To the reader: each result here is what a machine-learned model estimates the named functional would give, not a calculation or measurement. Some random noise has been added.

According to ML-estimated r2SCAN, the segregation energy per atom (most stable interface position minus a position inside the semiconductor) for the Pd_i defect located at the Si(110)/WB boundary (remark: an idealized interface) equals -1.9 eV.
Based on ML-estimated r2SCAN, the segregation energy (dopant energy at the best interface site minus that inside the semiconductor) for one Mn atom in an interstitial position at the interface between TaV2 (relaxed from COD 1527465) and Si(110) (remark: an idealized interface) is estimated at about -3.7 eV.
The value we adopt for the ML-estimated r2SCAN dopant segregation energy (positive if the dopant prefers the semiconductor interior to every interface site) of one Sc atom in an interstitial position at the boundary between Si(110) and a film of HfW2 (remark: an idealized interface) is -1.0 eV.
Entry for the Ag_i defect where Cr meets Si(001) (remark: an idealized interface): ML-estimated r2SCAN interfacial dopant segregation energy = -1.4 eV.
